# Approximate values from a learned model (not simulated directly)

Hg$_3$Tl$_6$K$_2$I$_4$Cl$_{24}$ [P-1, No. 2]
functional: ML-r2SCAN+rVV10 shifted to the HSE06 gap
ideal solar cell efficiency for a 0.5 μm thick absorber with direct absorption only: 9.4 %

MnSbSe$_2$I [C2/m, No. 12]
functional: ML-r2SCAN+rVV10 shifted to the HSE06 gap
ideal solar cell efficiency for a 0.5 μm thick absorber with direct absorption only: 16.5 %

V$_3$Tl$_9$MnCa$_3$Cl$_{26}$ [P2$_1$/c, No. 14]
functional: ML-r2SCAN+U+rVV10 shifted to the HSE06 gap
ideal solar cell efficiency for a 0.5 μm thick absorber with direct absorption only: 7.2 %

CrNiGeO$_6$ [C2/c, No. 15]
functional: ML-r2SCAN shifted to the HSE06 gap
ideal solar cell efficiency for a 0.5 μm thick absorber with direct absorption only: 27.2 %

InCuF4 [C2/m]
functional: ML-r2SCAN+U+rVV10 shifted to the HSE06 gap
ideal solar cell efficiency for a 0.5 μm thick absorber with direct absorption only: 17.5 %

MoTaNaSe$_4$ [P2$_1$/c, No. 14]
functional: ML-r2SCAN shifted to the HSE06 gap
ideal solar cell efficiency for a 0.5 μm thick absorber with direct absorption only: 24.0 %

Ti$_8$Sr$_5$Ba$_3$O$_{24}$ [P4/mmm, No. 123]
functional: ML-r2SCAN shifted to the HSE06 gap
ideal solar cell efficiency for a 0.5 μm thick absorber with direct absorption only: 0.8 %

HgNaCs$_2$F$_6$ [I4/mmm, No. 139]
functional: ML-r2SCAN shifted to the HSE06 gap
ideal solar cell efficiency for a 0.5 μm thick absorber with direct absorption only: 15.3 %

AcRbGeO$_4$ [P-6, No. 174]
functional: ML-r2SCAN+rVV10 shifted to the HSE06 gap
ideal solar cell efficiency for a 0.5 μm thick absorber with direct absorption only: 0.0 %

RuTi$_2$Rb$_3$BrO$_8$ [P1, No. 1]
functional: ML-r2SCAN+rVV10 shifted to the HSE06 gap
ideal solar cell efficiency for a 0.5 μm thick absorber with direct absorption only: 8.0 %

SrO2 [Pm]
functional: ML-r2SCAN shifted to the HSE06 gap
ideal solar cell efficiency for a 0.5 μm thick absorber with direct absorption only: 0.0 %

K$_2$NpO$_{10}$S$_2$ [P2$_1$/c, No. 14]
functional: ML-r2SCAN shifted to the HSE06 gap
ideal solar cell efficiency for a 0.5 μm thick absorber with direct absorption only: 0.1 %

BiPSe$_4$ [P222, No. 16]
functional: ML-r2SCAN+rVV10 shifted to the HSE06 gap
ideal solar cell efficiency for a 0.5 μm thick absorber with direct absorption only: 21.3 %

Mo$_9$V$_2$Sc$_3$Li$_3$O$_{29}$ [P6$_3$mc, No. 186]
functional: ML-r2SCAN shifted to the HSE06 gap
ideal solar cell efficiency for a 0.5 μm thick absorber with direct absorption only: 18.1 %

NbAgLi$_2$O$_4$ [P-42m, No. 111]
functional: ML-r2SCAN shifted to the HSE06 gap
ideal solar cell efficiency for a 0.5 μm thick absorber with direct absorption only: 0.0 %

Ac$_4$Ag$_5$Si$_4$O$_{16}$F [I-4, No. 82]
functional: ML-r2SCAN shifted to the HSE06 gap
ideal solar cell efficiency for a 0.5 μm thick absorber with direct absorption only: 0.2 %

C$_{24}$H$_{22}$GaBr$_4$S$_2$ [P-1, No. 2]
functional: ML-r2SCAN+rVV10 shifted to the HSE06 gap
ideal solar cell efficiency for a 0.5 μm thick absorber with direct absorption only: 12.9 %

SnCd$_2$Rb$_3$F$_9$ [P-3m1, No. 164]
functional: ML-r2SCAN shifted to the HSE06 gap
ideal solar cell efficiency for a 0.5 μm thick absorber with direct absorption only: 0.0 %

Pd$_2$Ni$_3$K$_3$F$_{15}$ [Cmc2$_1$, No. 36]
functional: ML-r2SCAN+U shifted to the HSE06 gap
ideal solar cell efficiency for a 0.5 μm thick absorber with direct absorption only: 5.1 %

TaZrLa$_3$O$_9$ [P2$_1$, No. 4]
functional: ML-r2SCAN shifted to the HSE06 gap + SOC
ideal solar cell efficiency for a 0.5 μm thick absorber with direct absorption only: 0.0 %

Ca$_5$Se$_4$P$_4$ [C2/m, No. 12]
functional: ML-r2SCAN shifted to the HSE06 gap
ideal solar cell efficiency for a 0.5 μm thick absorber with direct absorption only: 10.5 %

KBiC$_2$O$_6$ [C2/c, No. 15]
functional: ML-r2SCAN shifted to the HSE06 gap
ideal solar cell efficiency for a 0.5 μm thick absorber with direct absorption only: 0.0 %

CsMnAlBr6 [P312]
functional: ML-r2SCAN+U+rVV10 shifted to the HSE06 gap
ideal solar cell efficiency for a 0.5 μm thick absorber with direct absorption only: 0.0 %

P$_{13}$H$_{17}$BrO$_5$S [P2$_1$, No. 4]
functional: ML-r2SCAN+rVV10 shifted to the HSE06 gap
ideal solar cell efficiency for a 0.5 μm thick absorber with direct absorption only: 2.9 %

TiCoSr$_4$O$_8$ [C2/m, No. 12]
functional: ML-r2SCAN+U shifted to the HSE06 gap
ideal solar cell efficiency for a 0.5 μm thick absorber with direct absorption only: 10.3 %

CaBaTe$_3$Se$_3$ [Cc, No. 9]
functional: ML-r2SCAN shifted to the HSE06 gap
ideal solar cell efficiency for a 0.5 μm thick absorber with direct absorption only: 26.6 %

C$_{13}$H$_9$I$_2$NO$_3$S [P-1, No. 2]
functional: ML-r2SCAN+rVV10 shifted to the HSE06 gap
ideal solar cell efficiency for a 0.5 μm thick absorber with direct absorption only: 0.9 %

Li9ScGa2Sb2P4 [P3]
functional: ML-r2SCAN shifted to the HSE06 gap
ideal solar cell efficiency for a 0.5 μm thick absorber with direct absorption only: 13.0 %

Si11H9N5OS [P-1]
functional: ML-r2SCAN+rVV10 shifted to the HSE06 gap
ideal solar cell efficiency for a 0.5 μm thick absorber with direct absorption only: 2.8 %

AlAsS [Pca2$_1$, No. 29]
functional: ML-r2SCAN shifted to the HSE06 gap
ideal solar cell efficiency for a 0.5 μm thick absorber with direct absorption only: 11.0 %

RuMg$_2$LiH$_7$ [P4$_2$/m, No. 84]
functional: ML-r2SCAN shifted to the HSE06 gap
ideal solar cell efficiency for a 0.5 μm thick absorber with direct absorption only: 0.0 %

LiRh$_3$K$_2$Se$_6$ [Fmmm, No. 69]
functional: ML-r2SCAN+rVV10 shifted to the HSE06 gap
ideal solar cell efficiency for a 0.5 μm thick absorber with direct absorption only: 25.4 %